Ag5FeF8 (I-4); ML-r2SCAN shifted to the HSE06 gap; direct absorption coefficient at 589 nm: 0.0 per μm
ZnBi2SnO6 (R3); ML-r2SCAN shifted to the HSE06 gap; direct absorption coefficient at 589 nm: 0.0 per μm
Si16H13BrN2O2 (P-1); ML-r2SCAN+rVV10 shifted to the HSE06 gap; direct absorption coefficient at 589 nm: 0.0 per μm
NaU2TlI8Br2 (C2/m); ML-r2SCAN+U shifted to the HSE06 gap; direct absorption coefficient at 589 nm: 1.1 per μm
SrCa2SnS4 (P2/m); ML-r2SCAN+rVV10 shifted to the HSE06 gap; direct absorption coefficient at 589 nm: 0.0 per μm
Au2OCl2 (P-1); ML-r2SCAN+rVV10 shifted to the HSE06 gap; direct absorption coefficient at 589 nm: 33.1 per μm
C6H6N2O3 (P-1); ML-r2SCAN+rVV10 shifted to the HSE06 gap; direct absorption coefficient at 589 nm: 0.0 per μm
Mn30AgRhO32 (P4/mmm); ML-r2SCAN+U shifted to the HSE06 gap; direct absorption coefficient at 589 nm: 0.1 per μm
Ti2NiPdGe2 (Pm); ML-r2SCAN shifted to the HSE06 gap; direct absorption coefficient at 589 nm: 54.3 per μm
RaTiOF4 (Pbcm); ML-r2SCAN shifted to the HSE06 gap; direct absorption coefficient at 589 nm: 0.0 per μm
BaSnBiInO6 (F-43m); ML-r2SCAN shifted to the HSE06 gap; direct absorption coefficient at 589 nm: 0.0 per μm
Sr5Te4Se (I4/mmm); ML-r2SCAN+rVV10 shifted to the HSE06 gap; direct absorption coefficient at 589 nm: 0.0 per μm
BaSrAl4O8 (Imm2); ML-r2SCAN shifted to the HSE06 gap; direct absorption coefficient at 589 nm: 0.0 per μm
MgV5Ga3Te2O22 (P-1); ML-r2SCAN shifted to the HSE06 gap; direct absorption coefficient at 589 nm: 0.0 per μm
Rb2NpFe7Co3O18 (P-1); ML-r2SCAN+U shifted to the HSE06 gap; direct absorption coefficient at 589 nm: 0.0 per μm
K2Sn3Mg2F12 (P213); ML-r2SCAN+U shifted to the HSE06 gap; direct absorption coefficient at 589 nm: 0.0 per μm
Li2BeZnGa2As4 (P-4m2); ML-r2SCAN+rVV10 shifted to the HSE06 gap; direct absorption coefficient at 589 nm: 4.1 per μm
Ag5CrCl8 (Cmmm); ML-r2SCAN+U+rVV10 shifted to the HSE06 gap; direct absorption coefficient at 589 nm: 0.0 per μm
SiMoO4 (I41md); ML-r2SCAN+U shifted to the HSE06 gap; direct absorption coefficient at 589 nm: 10.0 per μm
Sr4SbPO (Cmcm); ML-r2SCAN+rVV10 shifted to the HSE06 gap; direct absorption coefficient at 589 nm: 3.7 per μm
CsNpH2F8 (P2/m); ML-r2SCAN+rVV10 shifted to the HSE06 gap; direct absorption coefficient at 589 nm: 0.0 per μm
ordered Si0.5Ge0.5Ag2Se3 (Imm2); ML-r2SCAN+rVV10 shifted to the HSE06 gap; direct absorption coefficient at 589 nm: 7.8 per μm
K2Hg3Sn2O8 (Aea2); ML-r2SCAN+rVV10 shifted to the HSE06 gap; direct absorption coefficient at 589 nm: 0.0 per μm
Ge20P2H30CNO6 (P-1); ML-r2SCAN+rVV10 shifted to the HSE06 gap; direct absorption coefficient at 589 nm: 0.0 per μm